Surrogate-model predictions

1. zinc-blende InP (space group F-43m), Cd on In's site next to Sc on In's site: ML-estimated DFT-HSE06 association energy for E_F = E_v + E_g/2 (positive means attraction) 0.01 eV
2. rutile SnO2 (space group P42/mnm), Ga on Sn's site next to Mo on Sn's site: estimated DFT-HSE06 association energy for (Ga_Sn–Mo_Sn)^+1 formed from Ga_Sn^-1 + Mo_Sn^+2 (positive means attraction) 1.07 eV
3. 4H-silicon carbide, sulfur–chlorine complex (S_C–Cl_C): ML-estimated DFT-HSE06 association energy for n-type limit, E_F = E_c (positive means attraction) 0.51 eV
4. α-quartz silica (space group #154), selenium–nitrogen complex (Se_O–N_O): ML-estimated DFT-HSE06 association energy for neutral pair from neutral constituents (positive means attraction) 0.36 eV